Predictions of a model fitted to DFT for possibly hypothetical materials

compound  symmetry  functional  hole effective mass mp* [m_e]
Cs3CdGe2Cl9  P-3m1  ML-r2SCAN+rVV10  0.50